Machine-learning estimates, not calculations

Task: estimate the ML-r2SCAN+rVV10 result for Fm-3m Ag(111) on Pm-3m PrB6(111).
Answer: separation work 1.5 J m-2

Task: estimate the ML-r2SCAN+rVV10 result for Pm-3m TiIr3(110) on Fm-3m GeTe(100) (remark: this method failed a lab check: work of separation).
Answer: separation work 3.2 J m-2

Q: What does ML-r2SCAN+rVV10 give for cubic Mo3Ge(100) on orthorhombic ZnO2H2(001) (remark: this method failed a lab check: work of separation)?
A: The separation work is 1.8 J m-2.

Q: What does ML-r2SCAN+rVV10 give for cubic MgRh2O4(110) on hexagonal CaTa4O11(10-12)?
A: The separation work is 2.3 J m-2.

Q: What does ML-r2SCAN+rVV10 give for tetragonal Mn2Au(001) on cubic Ir(110)?
A: The separation work is 5.1 J m-2.

Q: What does ML-r2SCAN+rVV10 give for cubic Si(111) on cubic Mg2Sn(110)?
A: The separation work is 1.8 J m-2.

Q: What does ML-r2SCAN+rVV10 give for P6/mmm LaGa2(10-12) on F-43m BeSe(110) (remark: this method failed a lab check: work of separation)?
A: The separation work is 0.8 J m-2.

Q: What does ML-r2SCAN+rVV10 give for orthorhombic Ir3Si4(100) on cubic PtP2(100) (remark: this method failed a lab check: work of separation)?
A: The separation work is 2.7 J m-2.

Task: estimate the ML-r2SCAN+rVV10 result for tetragonal TiAl(101) on monoclinic HfZrO4(102) [ferroelectric hafnia (210)] (remark: this method failed a lab check: work of separation).
Answer: separation work 2 J m-2

Task: estimate the ML-r2SCAN+rVV10 result for tetragonal MnO2(100) on cubic Cu2O(110).
Answer: separation work 1.5 J m-2

Q: What does ML-r2SCAN+rVV10 give for I4/mmm TaNi2(110) on Pnma SnS(100) (remark: this method failed a lab check: work of separation)?
A: The separation work is 1.9 J m-2.

Task: estimate the ML-r2SCAN+rVV10 result for cubic LiTl(100) on tetragonal BiOBr(001) (remark: this method failed a lab check: work of separation).
Answer: separation work 0.7 J m-2

Q: What does ML-r2SCAN+rVV10 give for P-3m1 Sb2Te(0001) on R-3m RbNdSe2(0001) (remark: this method failed a lab check: work of separation)?
A: The separation work is 0.3 J m-2.

Task: estimate the ML-r2SCAN+rVV10 result for tetragonal BaNb4O6(100) on cubic NaBr(100) (remark: this method failed a lab check: work of separation).
Answer: separation work 0.8 J m-2

Task: estimate the ML-r2SCAN+rVV10 result for hexagonal MoTe2(0001) on cubic Cs2GeF6(111).
Answer: separation work 0.2 J m-2

Q: What does ML-r2SCAN+rVV10 give for orthorhombic CaSnO3(001) on cubic BP(110)?
A: The separation work is 2.7 J m-2.

Task: estimate the ML-r2SCAN+rVV10 result for tetragonal Zr3Te(110) on cubic SrMg(110).
Answer: separation work 1.9 J m-2

Q: What does ML-r2SCAN+rVV10 give for cubic Yb(111) on tetragonal TiSb2(101)?
A: The separation work is 1.8 J m-2.

Q: What does ML-r2SCAN+rVV10 give for P4/mmm FePd(101) on Fd-3m LaRu2(100)?
A: The separation work is 3.1 J m-2.

Q: What does ML-r2SCAN+rVV10 give for orthorhombic ScGe(111) on tetragonal Ti4O5(100)?
A: The separation work is 2.1 J m-2.

Task: estimate the ML-r2SCAN+rVV10 result for cubic Ta(111) on cubic SrF2(111) (remark: this method failed a lab check: work of separation).
Answer: separation work 0.9 J m-2

Task: estimate the ML-r2SCAN+rVV10 result for rhombohedral Sb(0001) on rhombohedral RbTmO2(0001) (remark: this method failed a lab check: work of separation).
Answer: separation work 0.3 J m-2

Q: What does ML-r2SCAN+rVV10 give for hexagonal RhTe(10-10) on hexagonal Re(10-10)?
A: The separation work is 2.7 J m-2.

Q: What does ML-r2SCAN+rVV10 give for the Sr-terminated SrSnO3(010)–V(110) interface (remark: this method failed a lab check: a work of adhesion's change between two substrates)?
A: The ideal work of separation (W_sep) is 1.6 J m-2.